Estimated by a model fitted to DFT

I4/mcm CoSn2(101) on Im-3m Nb(111) / estimated r2SCAN+rVV10 / work of separation 3.23 J/m2
CoPt(101)/lanthanum fluoride selenide (0001) / estimated r2SCAN+rVV10 (remark: this method failed a lab check: work of separation) / work of separation 1.05 J/m2
copper tantalum selenide (100)/lanthanum fluorosulfide (001) / estimated r2SCAN+rVV10 / work of separation 0.84 J/m2
Hf5Si3(10-10)/dimolybdenum boride (211) / estimated r2SCAN+rVV10 / work of separation 4.52 J/m2
palladium(111)/LaRh2(111) / estimated r2SCAN+rVV10 / work of separation 3.5 J/m2
SrPd2(110)/TmIn3(110) / estimated r2SCAN+rVV10 / work of separation 2.62 J/m2
AlInP2(100) [zincblende (110)]/strontium cyanamide (01-12) / estimated r2SCAN+rVV10 / work of separation 1.33 J/m2
Pd3S(001)/indium fluoride (10-14) / estimated r2SCAN+rVV10 (remark: this method failed a lab check: work of separation) / work of separation 1.15 J/m2
Nb5Ge3(211)/TbZn(100) / estimated r2SCAN+rVV10 / work of separation 3.21 J/m2
P-3m1 PtSe2(0001) on Fm-3m Rh(100) / estimated r2SCAN+rVV10 / work of separation 2.11 J/m2
platinum(001)/TaN-terminated tantalum nitride (11−21) (ε-TaN type) stack / estimated r2SCAN+rVV10 (remark: this method has passed no lab check, and failed one on pairs that react) / work of separation 4.02 J/m2
Im-3m Li(100) on R-3m BaGeF6(01-12) / estimated r2SCAN+rVV10 (remark: this method failed a lab check: work of separation) / work of separation 1.13 J/m2